Estimated by a model fitted to DFT

ML-HSE06 run on HfZrO4 (space group Pc), nearest-neighbor pair of a vacant zirconium site and beryllium replacing a hafnium atom, an ordered alloy finished: energy lowering upon pairing, Be_Hf(-2) + v_Zr(-1) → Be_Hf–v_Zr(-3) = 0.65 eV
estimated HSE06 run on polar orthorhombic HfO2, Fe_Hf-V_O complex finished: binding energy (positive if they attract) (between neutral defects) = 4.58 eV
estimated HSE06 run on zinc-blende InP (space group F-43m), N_P-Ti_In pair (remark: shallow levels aren't counted) finished: +1/0 thermodynamic level below the CBM = 0.54 eV
estimated HSE06 run on crystalline InGaZnO4, with Ga and Zn ordered in rows, La on In's site next to Mg on Zn's site finished: complex binding energy, La_In(0) + Mg_Zn(0) → La_In–Mg_Zn(0) = 0.01 eV
ML-predicted HSE06 run on 2H-AlN, W_Al substitutional defect directly beside an extra Al atom between lattice sites finished: binding energy (positive if they attract) (W_Al(-1) + Al_i(+1) → W_Al–Al_i(0)) = 3.47 eV
estimated HSE06 run on zinc-blende AlAs (space group F-43m), Ta_Al-Na_i complex finished: complex binding energy for total charge +2 = -0.19 eV
estimated HSE06 run on bulk 2H-WSe2, single Hf atom replacing W and an interstitial Cu atom on neighbouring sites (remark: shallow levels aren't counted) finished: transition level below conduction band (0/-1) = 1.24 eV
estimated HSE06 run on wurtzite GaN, nearest-neighbor pair of substitutional Ta on the Ga sublattice and Ca in place of one Ga atom finished: binding energy (Fermi level at the conduction band's bottom) = 0.49 eV
ML-HSE06 run on sinoite (Si2N2O), Mg replacing a Si atom next to O at a N site (remark: shallow levels aren't counted) finished: charge transition level (-1/-3) below the conduction band minimum = 0.26 eV
estimated HSE06 run on tetragonal rutile SnO2, substitutional In on the Sn site paired with the Y_Sn substitutional defect at nearest-neighbour distance (remark: shallow levels aren't counted) finished: transition level above valence band (+1/0) = 0.33 eV
ML-HSE06 run on β-Ga2O3 (space group C2/m), nearest-neighbor pair of an Y_Ga substitution and sulfur on the oxygen site finished: fixed-charge binding energy (q = +2) = -0.05 eV
surrogate HSE06 run on α-quartz SiO2 (space group P3221), H_i interstitial beside a vacant silicon site (remark: shallow levels aren't counted) finished: distance of the -1/-2 level below the conduction band = 2.89 eV